Predictions of a model fitted to DFT for real and hypothetical materials.

ML-hybrid DFT (HSE06) predicts that Mg-site Sn in AgMgGaSe₃ in Cm (remark: further charges may be stable) has an ε(+1/0) − E_v of 0.79 eV.

ML-DFT (r2SCAN) gives HfInGe in P31m a bare plasma frequency ω_pl of 4.14 eV.

ML-DFT (r2SCAN) gives largely disordered La3Rh on amorphous Al2O3 with 4.5 O/nm² between them (remark: a learned potential made the glass; this method failed a lab check) an effective gate work function φ_m,eff of 3.07 eV.

ML-r²SCAN+rVV10 gives SiNbTe in P6/mmm a formation energy of -0.45 eV/atom.

ML-DFT (r2SCAN) predicts that Ti₃RhAl₃Pd₂ in P6̄2m has an estimated energy band gap of 0.00 eV.

ML-r²SCAN with HSE06 band edges gives ZnO (0001̄) contacted by Nb₃Te₄ (remark: this method failed a lab check) a Φ_Bn of 0.62 eV.

ML-DFT (r2SCAN) predicts that Ca2Mg3Rh in R-3m has a bare plasma frequency ω_pl of 4.40 eV.

ML-hybrid DFT (HSE06) predicts that NaCuTe in P4/nmm has a high-frequency relative permittivity of 6.82.